Estimates, from a fitted model

Table. ML-estimated band gap [eV].
NaH5: 7.8
MgSb2Cl11.95Br0.05: 3.1
Y2BaSe4: 2.3
KCdSbS3: 2.2
CdYCsTe3: 1.8
MgY2S4 (I4/mmm): 3.2
VYCa2O6: 3.0
Cu3ErS2ClO8: 3.4